Estimates, from a fitted model

Columns: ML-estimated mean atomic volume [Å³]; ML-estimated shear modulus [GPa]; ML-estimated Debye temperature θ_D [kelvins]
K2V2H2O7 = 13.9, 14.7, 310
Cu2Fe2Si4O13 = 11.0, 54, 530
LuAl7 = 18.1, 44.1, 410
CsH2C6S4I4N2 = 23, 5.3, 150
Gd6Ta4Co43 = 13.6, 66, 340
CdAg2GeSe4 = 26, 14.5, 180
Er2NCl3 = 22, 21.3, 220
NiSmTl = 21, 31.2, 210
Ga2BaSc2O7 = 13.0, 63, 470
aluminum monoselenide = 24, 18.1, 240
GdCuSeF = 17.5, 36.3, 270
Lu2Nb2C3 = 14.2, 112, 440
monoclinic Ag0.08Au0.92Se (C2/m, no. 12) = 23, 13.8, 140
TiB2Ir2 = 11.1, 117, 330
GaSe0.02Pt0.98 = 15.0, 58, 270
Rb0.64Tl1.36SnS3 = 29, 10.5, 150